tetragonal SrYb3Bi8Ir6Pt2 (space group #115)
functional: ML-r2SCAN
absorption of a small sphere in water (400 to 700 nm): 16.7 μm²/μm³

cubic Ba4EuB3N6 (space group #229)
functional: ML-r2SCAN
interband ε2 (0.5 eV): 8.1

triclinic GaAlBN3 (space group #1)
functional: ML-r2SCAN
magnetic moment: 0.000 μB/atom

RbCoTe2 (space group P-4m2)
functional: ML-r²SCAN+rVV10
interband ε2 (1 eV): 7.9